# Learned estimates of DFT results for possibly hypothetical materials

Calculations on MgO(100) [Fm-3m] with a KErS2(10-14) [R-3m] overlayer with ML-r2SCAN+rVV10 (remark: this method failed a lab check) yield a work of separation of 0.54 J/m².
With ML-r²SCAN, we obtain for Ba4Ta2MoO12 (R3m) a static dielectric constant of 48.4.
Calculations on Sc2Ba2Se5 (C2/c) with ML-r2SCAN and r2SCAN+rVV10 yield a static dielectric constant of 17.2.
With ML-HSE06, we obtain for amorphous Si74Y26 oxynitride with 7% N (remark: a learned potential made the glass) a predicted gap with tail states of 5.16 eV.
With ML-r²SCAN, we obtain for YSn3 on BeTe(110) an interface energy of -0.14 J/m².
With ML-r2SCAN+rVV10, we obtain for Bi2NiLa6 (Fm-3m) a plasma frequency of 2.65 eV.
Calculations on glassy (Al2O3)0.38(SiO2)0.54(Y2O3)0.08 with an ML model of a learned potential yield a density of 2.89 g/cm³.
With an ML model of a dielectric-dependent hybrid+SOC, we obtain for AlYO3/Ca0.5Pb0.5HfO3 grown on BaSnO3(001) (remark: this method failed a lab check) a hole barrier from the first layer into the second of -0.88 eV.
With ML-r²SCAN, we obtain for a dilute Ti solute in Ru (Im-3m) a heat of solution from its element of -1.68 eV.
Calculations on Rh2Pt3Bi2Ag6Cd3 (Pnma) with ML-r²SCAN yield a formation energy of -0.11 eV/atom.
With ML-r2SCAN+rVV10 with HSE06 band edges, we obtain for the Sb_S defect in SnRhAgS4 (Imma) (in the growth environment that most promotes this defect) (remark: further charges may be stable) a formation energy with Fermi level in mid gap of 1.73 eV.
Calculations on Bi7La3 (Cmmm) with ML-r²SCAN yield a bulk modulus of 53 GPa.
With ML-PBEsol, we obtain for a (211)-oriented Ga3Cr3C surface (Fd-3m) a surface energy of 1.83 J/m2.
With ML-r²SCAN, we obtain for a crystalline Mo3Ti/amorphous HfSiO4 gate stack, interfacial oxygen 4.5 nm⁻² (remark: a learned potential made the glass; this method failed a lab check) an effective work function of 4.38 eV.
With ML-r²SCAN, we obtain for Au3RuHf4 (P4/mmm) a plasma frequency of 4.58 eV.
Calculations on Zn3Au12W (P4/mmm) with ML-r²SCAN yield a plasma frequency of 4.86 eV.
Calculations on 1L-h-BN on a Ru(10-11) electrode with ML-r2SCAN+rVV10 yield a unrelaxed work of separation of 0.66 J/m².
Calculations on a (10-14)-oriented BiNaGeTe3 surface (P3m1) with ML-r2SCAN+rVV10 yield a surface energy of 0.38 J/m2.
With ML-r²SCAN, we obtain for NaAu(SO4)2 (P21/c) a formation energy of -1.27 eV/atom.
With ML-HSE06, we obtain for Tc2TiTa2Ra8S2 (R3m) a predicted band gap of 0.00 eV.
With ML-r2SCAN+U, we obtain for ScNi4Al7F32 (Cm) a shear modulus of 51 GPa.
With ML-r2SCAN+rVV10 with HSE06 band edges, we obtain for monolayer arsenene on Re(10-10) (remark: this method failed a lab check) an electron barrier of 1.01 eV.
With ML-r2SCAN+rVV10 with HSE06 band edges, we obtain for a Ta3N5(110) [Cmcm]/HfO2(100) [P42/nmc] stack a valence offset (film less substrate) of 2.04 eV.
With ML-r2SCAN+rVV10, we obtain for glassy B74C19H7 (1.956 g/cm3) (remark: a learned potential made the glass) a formation energy of 0.29 eV/atom.